Calculated results with some random noise added

| Formula | Case | Theory | Remark | Binding energy (positive if they attract) (Ta_Hf(0) + N_i(-3) → Ta_Hf–N_i(-3)) [eV] |
|---|---|---|---|---|
| m-hafnia | N-Ta pair (N_i–Ta_Hf) | approximate HSE06 | Ta_Hf–N_i can rearrange into a lower defect; N_i(-3) can rearrange into a lower defect; the host may rearrange around N_i(-3); N_i can rearrange into a lower defect | 0.33 |